Estimated by a model fitted to DFT

ML-predicted r2SCAN+rVV10 gives I4/mmm Li2CN2(100) on P42/mnm SnO2(110) a work of separation of 1.17 J/m².

ML-predicted r2SCAN+rVV10 gives P-3m1 Ta2C(0001) on Fm-3m SnF3(111) (remark: this method failed a lab check: work of separation) a work of separation of 1.71 J/m².

ML-predicted r2SCAN+rVV10 predicts that KLaTe2(01-12) covered by LaCu2(10-11) (remark: this method failed a lab check: work of separation) has a work of separation of 0.78 J/m².

ML-predicted r2SCAN+rVV10 gives P6/mmm YbSi2(11-20) on Pm-3m Mg3NF3(100) (remark: this method failed a lab check: work of separation) a work of separation of 0.78 J/m².

ML-predicted r2SCAN+rVV10 gives BeTe(100) covered by ZrB2(11-20) (remark: this method failed a lab check: work of separation) a work of separation of 2.3 J/m².

ML-predicted r2SCAN+rVV10 gives Si(111) covered by GaP(111)B a work of separation of 2.32 J/m².

ML-predicted r2SCAN+rVV10 gives InN(10-10) covered by Ga2Te5(100) a work of separation of 0.54 J/m².

ML-predicted r2SCAN+rVV10 predicts that Cu3Al(021) covered by Ti2InN(0001) has a work of separation of 4.11 J/m².

ML-predicted r2SCAN+rVV10 predicts that Ta2Se3(10-1) covered by Ti4O5(101) has a work of separation of 1.76 J/m².

ML-predicted r2SCAN+rVV10 gives Mo3B2(201) covered by Ta2Se3(10-1) a work of separation of 1.4 J/m².

ML-predicted r2SCAN+rVV10 gives NiS(11-20) covered by Hf(0001) a work of separation of 3.81 J/m².

ML-predicted r2SCAN+rVV10 predicts that NdOBr(001) covered by ZrCoBi(100) has a work of separation of 0.49 J/m².

ML-predicted r2SCAN+rVV10 gives Ta2GaC(0001) covered by Ti3SiC2(0001) a work of separation of 5.97 J/m².

ML-predicted r2SCAN+rVV10 predicts that Ca3V2O8(201) covered by K3P(0001) has a work of separation of 0.51 J/m².

ML-predicted r2SCAN+rVV10 gives Pna21 ZnSiN2(010) on Ia-3 In2O3(100) a work of separation of 1.79 J/m².

ML-predicted r2SCAN+rVV10 gives AgMg(110) on Mo2B(101) (CuAl2 type) (remark: this method has passed no lab check, and failed one on pairs that react) a work of separation of 2.79 J/m².

ML-predicted r2SCAN+rVV10 gives SrSn(001) covered by TiRu(110) a work of separation of 2 J/m².

ML-predicted r2SCAN+rVV10 gives GaAsO4(01-12) covered by La2SiO5(10-1) a work of separation of 1.02 J/m².

ML-predicted r2SCAN+rVV10 gives LaScO3(100) covered by SrRuO3(100) (remark: this method failed a lab check: work of separation) a work of separation of 3.3 J/m².

ML-predicted r2SCAN+rVV10 predicts that P21/m TaSe3(10-1) on Fm-3m Ir(111) has a work of separation of 1.11 J/m².

ML-predicted r2SCAN+rVV10 predicts that MgCN2(01-12) covered by Bi2SiO5(110) has a work of separation of 0.72 J/m².

ML-predicted r2SCAN+rVV10 predicts that DyH2(111) covered by Lu(0001) has a work of separation of 1.99 J/m².

ML-predicted r2SCAN+rVV10 gives ScB12(100) covered by Th(111) a work of separation of 3.62 J/m².

ML-predicted r2SCAN+rVV10 gives P-6m2 MoP(10-11) on P63/mmc V2GaC(10-10) a work of separation of 2.22 J/m².